Approximate values: calculated results with some random noise added.

Estimated interfacial segregation energy relative to bulk InP for substitutional Te on the As or P site at the In<sub>0.5</sub>Ga<sub>0.5</sub>As/InP(001) heterointerface (1.43×10¹⁴ atoms/cm²) (approximate r2SCAN meta-GGA): -0.13 eV.
The approximate HSE06 hybrid DFT functional places the ΔE<sub>m</sub> ([0 1 0] direction) for N migration by the vacancy mechanism in TiO2 (I41/amd, anatase, on O's site, paired with a vacancy of O, charge +1) (remark: The lowest form's or the saddle's largest moves, in the smaller cell and then in HSE06, add up to over 0.8 Å, so HSE06's value is less sure) at about 1.28 eV.
The approximate r2SCAN (VASP, relaxed) E<sub>seg</sub> relative to the bulk for the Ga-doped a-Ti<sub>0.33</sub>Si<sub>0.67</sub>/Si contact (sample 1, dopant on Si site 1 in plane 4, with 4 Si neighbors) is -0.21 eV.
Using approximate r2SCAN+rVV10 with HSE06 band edges, we find that the valence band offset of the film with respect to the substrate for LiB<sub>3</sub>O<sub>5</sub> (100) [Pna2<sub>1</sub>] deposited on Na<sub>2</sub>S<sub>5</sub> (011) [Pnma] is -4.04 eV.
Density functional theory with approximate r2SCAN meta-GGA puts the interfacial segregation energy relative to bulk Al<sub>0.25</sub>Ga<sub>0.75</sub>N for Fe in place of Al or Ga at the interface of Al0.25Ga0.75N on GaN(0001) (2.85×10¹⁴ per cm²) at -0.01 eV.
Next is Pd(111) on Ga2O3(0001) (corundum structure) (remark: this method failed a lab check: a work of adhesion's change between two substrates), where approximate r2SCAN+rVV10 puts the interfacial work of separation at 1.09 J m-2.
Modelling CoF<sub>2</sub> (100) [P4<sub>2</sub>/mnm] deposited on YPtSb (110) [F-43m] with approximate r2SCAN+rVV10 with HSE06 band edges, one finds that the valence band offset of the film with respect to the substrate is -3.4 eV.
